{"formula": "Ni₂ZrF₈", "sg": "C2/m", "xc": "ML-HSE06", "estimated direct gap Eg^dir [eV]": 6.2}